Estimated by a model fitted to DFT

Formula	System	Theory	Remark	Ε(+3/+1) − E_V [eV]
CuAu-type InGaAs2	nearest-neighbour pair of S at a site normally held by As and the F_As substitutional defect, an ordered alloy	estimated HSE06	shallow levels aren't counted	0.13